Approximate values from a learned model for materials that may not exist

[ML-r2SCAN+rVV10] cubic BN(110)/Zn2SnO4(001) [spinel (100)] interface: interface dipole = 1.76 eV
[ML-r2SCAN+rVV10] Si(100)/Ag2BaS2(0001) interface: interface dipole = 0.77 eV
[ML-r2SCAN+rVV10] Zr3GeO8(001)/GaP(110) interface: interface dipole = -0.38 eV
[ML-r2SCAN+rVV10] YB2(10-11)/Ba2Bi2O5(100) interface: interface dipole = 0.20 eV